{"compound": "Sr2OS", "space_group": "Pmn21", "method": "ML-r²SCAN+rVV10 and r²SCAN", "hole Fröhlich parameter αh": 3.6}
{"compound": "tetragonal Ga₂AlP₃", "space_group": "#119", "method": "ML-r²SCAN+rVV10 and r²SCAN", "hole Fröhlich parameter αh": 0.259}